Estimates for ideal, clean interfaces

Crystal & Method & Remark & W$_{sep}$ [J/m^2] \\
\hline
Pnma NaMgF3(001) on F-43m ErNiSb(110) & ML-estimated r2SCAN+rVV10 & - & 0.82 \\
ZrGe$_{2}$ (021) on a BaF$_{2}$ (111) substrate & ML-estimated r2SCAN+rVV10 & this method failed a lab check: work of separation & 0.46 \\
Fd-3m Bi2Ir2O7(111) on Fm-3m Cu(110) & ML-estimated r2SCAN+rVV10 & - & 1.99 \\
cubic ZnS (110) on a CsAu (110) substrate & ML-estimated r2SCAN+rVV10 & - & 0.45 \\
CoSi$_{2}$ (111) on a rhombohedral MoS$_{2}$ (0001) substrate & ML-estimated r2SCAN+rVV10 & this method failed a lab check: work of separation & 0.37 \\
Fddd TiGe2(010) on P-3m1 CaCd2As2(0001) & ML-estimated r2SCAN+rVV10 & this method failed a lab check: work of separation & 0.93 \\
Pd (001) in contact with Zr-terminated orthorhombic perovskite-type SrZrO$_{3}$ (101) & ML-estimated r2SCAN+rVV10 & this method failed a lab check: a work of adhesion's change between two substrates & 1.5 \\
InBi (001) on a Nb (100) substrate & ML-estimated r2SCAN+rVV10 & - & 2.6 \\
TaSi$_{2}$ (0001) on a PbS (100) substrate & ML-estimated r2SCAN+rVV10 & this method failed a lab check: work of separation & 1.48 \\
Im-3m Nb(110) on P213 PtAl(111) & ML-estimated r2SCAN+rVV10 & - & 4.26 \\
Pt$_{2}$Si (101) on a ZrTe$_{2}$ (0001) substrate & ML-estimated r2SCAN+rVV10 & - & 1.32 \\
ScB$_{2}$ (10$\bar{1}$1) on an IrSi (101) substrate & ML-estimated r2SCAN+rVV10 & - & 3.23 \\
Y$_{2}$BiO$_{2}$ (001) on a La$_{2}$TiO$_{5}$ (100) substrate & ML-estimated r2SCAN+rVV10 & this method failed a lab check: work of separation & 1.85 \\
Mg (0001) on a ZrRu (111) substrate & ML-estimated r2SCAN+rVV10 & - & 3.14 \\
monoclinic MoO$_{2}$ (100) on a TiO$_{2}$ (110) [P4$_{2}$/mnm] substrate & ML-estimated r2SCAN+rVV10 & this method failed a lab check: work of separation & 1.14 \\
ZrB$_{2}$ (0001) on a Ti$_{3}$SiC$_{2}$ (0001) substrate & ML-estimated r2SCAN+rVV10 & - & 8.65 \\
LaMg (111) on an Y$_{2}$C (0001) substrate & ML-estimated r2SCAN+rVV10 & - & 1.66 \\
hexagonal MoS$_{2}$ (0001) on a MgRh$_{2}$O$_{4}$ (100) substrate & ML-estimated r2SCAN+rVV10 & - & 0.69 \\
I4/mcm Ta5Si3(110) on Fm-3m Cs2TeCl6(100) & ML-estimated r2SCAN+rVV10 & this method failed a lab check: work of separation & 0.7 \\
monoclinic BiVO$_{4}$ (11$\bar{1}$) on an YOF (0001) substrate & ML-estimated r2SCAN+rVV10 & - & 0.4 \\
Co (0001) in contact with FeSi-type CoSi (110) & ML-estimated r2SCAN+rVV10 & this method has passed no lab check, and failed one on pairs that react & 3.6 \\
SrH$_{2}$ (001) on a hexagonal ZnS (0001)A substrate & ML-estimated r2SCAN+rVV10 & - & 0.83 \\
Al (100) on a ZnIn$_{2}$Te$_{4}$ (100) substrate & ML-estimated r2SCAN+rVV10 & this method failed a lab check: work of separation & 0.5 \\
HfH$_{2}$ (101) on a LaTe (100) substrate & ML-estimated r2SCAN+rVV10 & - & 1.02 \\